formula & space group & method & resistivity ρ at 300 K [μΩ·cm] \\
\hline
AgCa$_{12}$In$_{2}$Pd$_{3}$Sr$_{3}$ & P$\bar{3}$m1 & ML-PBEsol + SOC & 53 \\